Neural-network predictions (not first-principles results)

[ML-r²SCAN] Ho2In23Cu4Ag3 in P2/m, no. 10: ΔHf = -0.1 eV atom⁻¹
[ML-r²SCAN] U18NbAlCo4Ir in Pmmm, no. 47: ΔHf = -0.1 eV atom⁻¹
[ML-r²SCAN] TcIr3 in Pm-3m, no. 221: ΔHf = -0.1 eV atom⁻¹
[ML-vdW-DF-cx] Nb3Se2 in I4/mmm, no. 139: ΔHf = -0.6 eV atom⁻¹
[ML-r2SCAN+U] SrMn3O4 in Pmmm, no. 47: ΔHf = -2.2 eV atom⁻¹
[ML-r2SCAN+rVV10] CsNa2CuS2 in I4/mmm, no. 139: ΔHf = -1.1 eV atom⁻¹
[ML-r2SCAN+rVV10] CsUO3I in P21/m, no. 11: ΔHf = -2.7 eV atom⁻¹
[ML-r2SCAN+rVV10] La8MnInBi3Te6 in R-3m: ΔHf = -1.5 eV atom⁻¹